ML estimates for materials that may not exist

ML-DFT-r2SCAN predicts that ScIrZnGa (space group P$\bar{3}$m1) has an average linear thermal expansion coefficient at 300 K of 11.2 ×10⁻⁶ K⁻¹.

ML-DFT-r2SCAN gives the (010) surface of CuSe3O9 (space group Cc) (from the bulk band edges) an ionization potential of 8.08 eV.

ML-DFT-HSE06 gives AsW$_4$O$_{12}$ (space group I4/mmm) an estimated band gap E$_g$ of 0.00 eV.

ML-r²SCAN+rVV10 predicts that the chalcopyrite-type CuPN$_2$ (101)/tetragonal InGaAs$_2$ (001) [zincblende (100)] interface (remark: this method failed a lab check) has a work of separation (WoS) of 1.57 J/m^2.